Estimates, from a fitted model

# ML-estimated bandgap [electron-volts]; ML-estimated polycrystalline bulk modulus [GPa]; ML-estimated Debye temperature θ_D [kelvin]
HgNa2Ge3Se8: 2.23 23.3 164
CsRb2VS4: 2.35 17.7 162
CdO0.6Te0.4 (Fm-3m): 1.09 78 195
Ga6S7: 2.63 35.1 260
WO1.56F1.44: 1.84 84 299
Cs2SnI5.33Br0.67: 1.26 10.7 101
NbGaNi2O6: 2.79 189 534
RbHfCuSe3: 1.08 37.4 188